{"formula": "ScGeO", "sg": "P4/nmm, tetragonal", "case": "(1 0 1) facet", "xc": "ML-RPBE", "nitrogen adsorption energy calculated with the RPBE functional [eV]": 0.2}
{"formula": "Mg2PdAu8", "sg": "C2/m", "case": "(11-3) surface", "xc": "an ML model of the study of adsorption in HSE06 (starting from r²SCAN's structures)", "chlorine adsorption energy calculated with the HSE06 hybrid functional [eV]": -0.9}
{"formula": "SrCa3Fe4O10", "sg": "Ccce, orthorhombic", "case": "(1 1 0) facet", "xc": "an ML model of the study of adsorption in HSE06+D4 (starting from r²SCAN's structures)", "E_ads of OH (HSE06+D4) [eV]": 0.0}
{"formula": "Sc5Ni2Ir", "sg": "I4/mcm", "case": "(102) surface", "xc": "ML-RPBE", "hydrogen adsorption energy calculated with the RPBE functional [eV]": -0.8}
{"formula": "NiIr3ZnIn3", "sg": "R-3m, rhombohedral", "case": "(11-20) facet", "xc": "ML-r2SCAN", "E_ads(O) from r2SCAN [eV]": 0.3}
{"formula": "AlNi5PtC5", "sg": "I-42d, tetragonal", "case": "(1 1 0) facet", "xc": "ML-r2SCAN", "E_ads(S) from r2SCAN [eV]": -1.5}
{"formula": "Fe13Mg3", "sg": "Pm-3m", "case": "(110) surface", "xc": "ML-RPBE", "sulfur adsorption energy calculated with the RPBE functional [eV]": -2.5}
{"formula": "La2VZnCo4Ni4", "sg": "P-3m1, trigonal", "case": "(0001) facet", "xc": "ML-RPBE", "hydrogen adsorption energy calculated with the RPBE functional [eV]": -0.5}
{"formula": "HoFeCo", "sg": "Imma, orthorhombic", "case": "(1 2 1) facet", "xc": "ML-RPBE", "hydrogen adsorption energy calculated with the RPBE functional [eV]": -0.7}
{"formula": "ThGe2Sn2", "sg": "P4/nmm, tetragonal", "case": "(1 1 2) facet", "xc": "ML-RPBE", "DFT-RPBE CO adsorption energy [eV]": -0.6}
{"formula": "Ti6Al3FeOs2", "sg": "P3m1", "case": "(0001) surface", "xc": "an ML model of the study of adsorption in HSE06 (starting from r²SCAN's structures)", "ΔE_ads(OH) at the HSE06 level [eV]": -2.0}
{"formula": "Pt2AlSi2", "sg": "P-3m1, trigonal", "case": "(01-11) facet", "xc": "ML-RPBE", "DFT-RPBE CO adsorption energy [eV]": -0.4}
{"formula": "PbTa7O19", "sg": "C2, monoclinic", "case": "(1 0 2) facet", "xc": "ML-RPBE", "DFT-RPBE CO adsorption energy [eV]": -0.7}
{"formula": "Na2UHfSe4", "sg": "P2/m, monoclinic", "case": "(0 0 1) facet", "xc": "ML-r2SCAN", "OH adsorption energy (r2SCAN) [eV]": -1.3}
{"formula": "PdSe", "sg": "P42/m", "case": "(201) surface", "xc": "ML-r2SCAN", "NH3 adsorption energy (r2SCAN) [eV]": -1.1}
{"formula": "Al5Ni2Se", "sg": "I4/mmm, tetragonal", "case": "(1 1 4) facet", "xc": "ML-RPBE", "nitrogen adsorption energy calculated with the RPBE functional [eV]": -0.6}
{"formula": "Pd3Te8", "sg": "R-3, rhombohedral", "case": "(10-10) facet", "xc": "ML-RPBE", "DFT-RPBE CO adsorption energy [eV]": 0.0}
{"formula": "Sc2ZnFe2B2N3", "sg": "I4/mmm, tetragonal", "case": "(1 1 2) facet", "xc": "an ML model of the study of adsorption in HSE06 (starting from r²SCAN's structures)", "chlorine adsorption energy calculated with the HSE06 hybrid functional [eV]": -1.9}
{"formula": "ZnCd2Ag3Sb3", "sg": "P-31m, trigonal", "case": "(10-10) facet", "xc": "ML-r2SCAN", "OOH adsorption energy (r2SCAN) [eV]": 3.6}
{"formula": "B23S12", "sg": "P4/mmm, tetragonal", "case": "(2 0 1) facet", "xc": "an ML model of the study of adsorption in HSE06 (starting from r²SCAN's structures)", "hydrogen adsorption energy calculated with the HSE06 hybrid functional [eV]": -1.0}
{"formula": "Fe3Ni2Ag", "sg": "I4/mmm, tetragonal", "case": "(1 0 5) facet", "xc": "ML-r2SCAN", "NH2 adsorption energy (r2SCAN) [eV]": -0.7}
{"formula": "ZrPt2Cu", "sg": "Pmmn, orthorhombic", "case": "(0 0 1) facet", "xc": "an ML model of the study of adsorption in HSE06 (starting from r²SCAN+rVV10's structures)", "ΔE_ads(CO) at the HSE06 level [eV]": -1.1}
{"formula": "AuPd5Se8", "sg": "F-43m, cubic", "case": "(1 1 1) facet", "xc": "ML-RPBE", "oxygen adsorption energy calculated with the RPBE functional [eV]": 1.9}
{"formula": "Sr2Mg4In12Ni3Sn2", "sg": "P-6m2, hexagonal", "case": "(20-21) facet", "xc": "an ML model of the study of adsorption in HSE06+D4 (starting from r²SCAN's structures)", "E_ads of CH3 (HSE06+D4) [eV]": 0.5}